Task: estimate the ML-r2SCAN+rVV10 result for SrNdAgTe2S (Cmcm) (at 300 K).
Answer: lattice thermal conductivity in 100 nm grains 1.15 W/(m K)

Q: What does ML-DFT-r2SCAN give for Sn2PdYLa (P4/nmm, #129)?
A: The cohesive energy with spin-orbit coupling is 4.54 eV/atom.

Task: estimate the ML-r2SCAN+rVV10 result for the AgMg(110)/baddeleyite-structured ZrO2(001) interface.
Answer: spacing 1.68 Å

Q: What does ML-r2SCAN+rVV10 give for Sn4Co2BaSe9S (C2, #5)?
A: The net magnetic moment is 0.001 μB per atom.

Q: What does ML-PBE0 give for U3RbO9 (P6/mmm, #191)?
A: The largest atomic moment is 0.61 μB.

Q: What does ML-DFT-r2SCAN give for BiAu6Ag5 (Immm, #71)?
A: The least unscreened plasma energy over polarisations is 5.23 eV.

Task: estimate the ML-optB86b-vdW result for BGeS3 (Ima2).
Answer: density 2.71 g/cm³

Task: estimate the ML-HSE06 with spin–orbit coupling result for Hg0.625Zn0.375S0.8125Te0.1875/Mg0.0625Hg0.9375S on Zn0.0625Cd0.9375S(110).
Answer: estimated first layer's gap 0.88 eV